Estimates for ideal, clean interfaces

compound & theory & remark & result \\
\hline
I4/mmm Gd$_2$BiO$_2$(001)/Fm-3m ThN(100) interface & ML-predicted r²SCAN+rVV10 & - & work per unit area to separate the interface into two free surfaces 1.88 J/m2 \\
Pm-3m TbMg(111)/Immm RbO(011) interface & ML-predicted r²SCAN+rVV10 & this method failed a lab check: work of separation & work per unit area to separate the interface into two free surfaces 0.74 J/m2 \\
Pm-3m ScPd3(100) on P4/mmm CoPt(001) & ML-predicted r²SCAN+rVV10 & - & work per unit area to separate the interface into two free surfaces 3.64 J/m2 \\
Pnma Co$_2$Si(101)/Ibam V$_6$Si$_5$(011) interface & ML-predicted r²SCAN+rVV10 & - & work per unit area to separate the interface into two free surfaces 4.48 J/m2 \\
P4/mcc NbTe$_4$(111)/Imm2 SrSi$_6$N$_8$(010) interface & ML-predicted r²SCAN+rVV10 & this method failed a lab check: work of separation & work per unit area to separate the interface into two free surfaces 0.91 J/m2 \\
Cmcm Hf$_3$AlN(010)/Fd-3m Ge(110) interface & ML-predicted r²SCAN+rVV10 & this method failed a lab check: work of separation & work per unit area to separate the interface into two free surfaces 3.65 J/m2 \\
Bi(0001) bonded to N-terminated Ti$_3$AlN(111) (antiperovskite structure) & ML-predicted r²SCAN+rVV10 & this method has passed no lab check, and failed one on pairs that react & reversible work per unit area to separate the interface into two free surfaces 0.7 J/m2 \\
Cmcm Pd$_3$Te$_2$(010)/Fd-3m C(100) interface & ML-predicted r²SCAN+rVV10 & this method failed a lab check: work of separation & work per unit area to separate the interface into two free surfaces 2.96 J/m2 \\
I-42m V$_3$S(100)/P4$_2$/mnm IrO$_2$(100) interface & ML-predicted r²SCAN+rVV10 & - & work per unit area to separate the interface into two free surfaces 4.93 J/m2 \\
Pnma NiGe(001)/C2/m AlNbO$_4$(001) interface & ML-predicted r²SCAN+rVV10 & this method failed a lab check: work of separation & work per unit area to separate the interface into two free surfaces 0.57 J/m2 \\
P-3m1 Zr$_5$Te$_6$(11-20)/Pa-3 MgTe$_2$(110) interface & ML-predicted r²SCAN+rVV10 & this method failed a lab check: work of separation & work per unit area to separate the interface into two free surfaces 1.4 J/m2 \\
P4/mbm Mo3B2(100) on P4/mbm Nb3B2(100) & ML-predicted r²SCAN+rVV10 & - & work per unit area to separate the interface into two free surfaces 7.89 J/m2 \\